Estimated by a model fitted to DFT

ML-estimated HSE06 gives Si on O's site next to interstitial H in alpha-Al2O3 a stabilization energy of the pair in Si_O(0) + H_i(+1) → Si_O–H_i(+1) of 1.31 eV.
ML-predicted HSE06 predicts that the Ta_Ga-As_i pair in ZB GaAs has a binding energy (positive if they attract) (Ta_Ga(0) + As_i(-1) → Ta_Ga–As_i(-1)) of 1.1 eV.
surrogate HSE06 gives a Re atom occupying a Ga site beside As on the Ga site in hexagonal GaN a binding energy at E_F = mid-gap of -0.67 eV.
ML-predicted HSE06 gives a complex of Re on the Hf sublattice and the B_Hf substitutional defect at nearest-neighbour separation in HfZrO4 (space group Pc) (an ordered alloy) a fixed-charge binding energy for B_Hf(-1) + Re_Hf(-2) → B_Hf–Re_Hf(-3) of 0.14 eV.
ML-HSE06 predicts that a nearest-neighbor pair of Sb substituting for Si and O in place of one C atom in 4H-SiC has a stabilization energy of the pair in O_C(0) + Sb_Si(+1) → O_C–Sb_Si(+1) of 1.73 eV.
ML-estimated HSE06 predicts that a Li_i interstitial beside a Nb_Hf substitution in monoclinic HfO2 has an energy released by the reaction Nb_Hf(-1) + Li_i(+1) → Nb_Hf–Li_i(0) of 0.54 eV.
ML-estimated HSE06 predicts that the F_O-Mg_Ga pair in InGaZnO4 (space group P2/m) (an ordered alloy) has a neutral-state association energy of 3.27 eV.
estimated HSE06 predicts that yttrium on the aluminum site beside manganese on the aluminum site in wurtzite AlN (space group P63mc) has a binding energy when E_F lies at mid-gap of 0.06 eV.
ML-HSE06 predicts that a complex of an As_Si substitution and interstitial K in zinc-blende SiGe (an ordered alloy) has a binding energy for E_F pinned at the valence band's top of -0.3 eV.
surrogate HSE06 gives the nearest-neighbour pair of a single Ni interstitial and the Zn-on-In substitution in bixbyite In2O3 (space group Ia-3) a binding energy associated with Zn_In(0) + Ni_i(+2) → Zn_In–Ni_i(+2) of 0.78 eV.
ML-predicted HSE06 predicts that a vanadium substitutional next to an interstitial vanadium atom in diamond cubic silicon has a binding energy E$_{b}$ for neutral pair from neutral constituents (isolated defects minus complex) of 1.5 eV.
ML-HSE06 predicts that the P_O-N_i pair in β-Ga2O3 has a charge-neutral pair binding energy of 1.43 eV.